Read every value below as a machine-learned estimate of what the stated method would give, not as a calculation or measurement. Some random noise has been added.

[ML-estimated r²SCAN] The film-substrate work of separation (including relaxation, with the impurity remaining on the surface where it is more stable) for TiN(001) on ε-TaN-type TaN(10-11) with an amount of O equivalent to 0.28 ML where the two meet (remark: not checked against measurements) is about 0.25 J m-2.
Note on substitutional Cl next to N at an interstitial site in diamond-cubic germanium: binding energy (positive if they attract) (between neutral defects) with ML-estimated HSE is 2.4 eV.
Checked the ML-estimated HSE complex binding energy (neutral defects, positive if bound) for Cr$_{\mathrm{Si}}$-In$_{\mathrm{Si}}$ in silicon-I and got 1.1 eV.
For Zr in an interstitial position adjacent to Pd in an interstitial position in Cu2O (Pn-3m), the binding energy (positive if they attract) (between neutral defects) at the ML-estimated HSE level of theory is 2.6 eV.
